Estimates, from a fitted model

Columns: ML-estimated Debye temperature Θ_D [K]; ML-estimated incompressibility [GPa]; ML-estimated formation enthalpy [eV per atom]; ML-estimated thermal conductivity k [W/(m K)]; ML-estimated volume per atom [Å³ per atom]
magnesium ruthenium carbide (MgRu$_{3}$C): 370 217 -0.03 16 12.6
potassium gallium telluride (KGaTe$_{2}$): 160 19.9 -0.8 1.3 32
Pb$_{5}$Ga$_{3}$ClO$_{12}$: 230 51 -1.4 1.1 16.5
Lu-In-Rh compound LuIn$_{2}$Rh$_{5}$: 290 173 -0.55 25 16.2
Li$_{0.3}$ZrO$_{0.1}$S$_{1.9}$: 310 66 -1.9 2.9 20
CuTaTe3: 170 33.6 -0.36 1.5 26
LaSi$_{1.4}$Pt$_{0.6}$: 340 112 -1.0 12 21
AlAsIr: 280 165 -0.65 10 16.4
LuH3B2: 490 105 -0.46 16 8.3
Na$_{2}$Nb$_{2}$OTi$_{2}$ (I4/mmm, #139): 310 76 -0.71 6.5 17.8
vanadium magnesium phosphide (VMg$_{2}$P$_{12}$): 480 70 -0.36 4.2 18.1
PdTe0.24Bi0.76: 170 92 -0.38 17 22
O$_{0.3}$V$_{0.7}$Se$_{2}$: 180 26.4 -0.71 1.4 22
Pm-3m BCdSc3: 400 82 -0.44 14 19.3
La-Ga-Rh compound La$_{2}$Ga$_{5}$Rh$_{3}$: 250 106 -0.79 13 18.6
Lu-Yb-Cu compound LuYbCu$_{4}$: 220 82 -0.26 39 17.5
aluminum nitride (Al$_{2}$N$_{5}$): 860 138 -0.41 23 9.8
Ta-Mn-Ir-Al compound TaMnIrAl: 420 231 -0.60 13 14.2
GeSnS$_{2}$: 240 39.6 -0.46 1.1 23
PrCuAs0.8P1.2: 300 93 -1.0 12 19.1
NiLiAsO$_{4}$: 530 98 -1.7 4.6 10.6
La3Ni1.96Zn0.04B2N2.9: 330 136 -1.1 15 14.3
lanthanum aluminum lead carbide (LaAl$_{4}$Pb$_{2}$C): 260 73 -0.24 15 21
MoO$_{2.2}$F$_{0.8}$: 320 41.2 -2.1 8 13.9